Values estimated by a neural network for possibly hypothetical materials:

We ran ML-HSE06 hybrid DFT on triclinic Fe<sub>17</sub>GeMo<sub>2</sub>O<sub>32</sub> (P1) and found that its estimated band gap is 1.1 eV.